compound, method, remark, Young's modulus [GPa]
non-crystalline Hf₀.₇₆Si₀.₁₈Al₀.₀₆Ox, ML-r2SCAN+rVV10, a learned potential made the glass, 133
amorphous Al61Mo39 oxide, ML-r2SCAN+rVV10, a learned potential made the glass, 90
non-crystalline B₀.₆₃Si₀.₂₉Hf₀.₀₈O₁.₆₉, ML-r2SCAN+rVV10, a learned potential made the glass, 39.1
amorphous Sr55N45 at 2.550 g/cm³, ML-r2SCAN+rVV10, a learned potential made the glass, 53
amorphous Hf88W12 oxide, ML-r2SCAN+rVV10, a learned potential made the glass, 125
non-crystalline indium gallium oxide (In₀.₇₅Ga₀.₂₅O₁.₅), ML-r2SCAN+rVV10, a learned potential made the glass, 110
non-crystalline Zn₀.₅₁Si₀.₃₅P₀.₁₄O₁.₅₆, ML-r2SCAN+rVV10, a learned potential made the glass, 70
amorphous Si77Sr16B7 oxynitride with 9% N, ML-r2SCAN+rVV10, a learned potential made the glass, 68
amorphous Ga68Mg32 oxynitride with 59% N, ML-r2SCAN+rVV10, a learned potential made the glass, 135
non-crystalline Y₀.₅₈Li₀.₂₃B₀.₁₉O₁.₂₇, ML-r2SCAN+rVV10, a learned potential made the glass, 97
a-In₀.₈As₀.₁₅W₀.₀₅, ML-r2SCAN+rVV10, a learned potential made the glass, 43.0
non-crystalline B₀.₅₁Ge₀.₃₁Ta₀.₁₈O₁.₈₄, ML-r2SCAN+rVV10, a learned potential made the glass, 45.3